Rough figures, taken from calculations and perturbed at random

We ran approximate HSE06 on a Ba_Hf substitution next to interstitial Li in baddeleyite-type HfO2 (remark: at or just beyond a band edge in HSE06) and found that its -1/-3 charge-state transition energy above the VBM is 5.97 eV.